Compound  Symmetry  Case  Theory  Remark  Result
RhLa4Mn  P4/mmm  -  ML-r2SCAN  -  plasma frequency along the direction where it is highest 2.84 eV
MgMo3O10  P2_1/c  Mo vacancy defect (Vac_Mo), in the growth limit that most favours this defect  ML-r2SCAN with HSE06 band edges  further charges may be stable  formation energy at the VBM for charge state +2 3.80 eV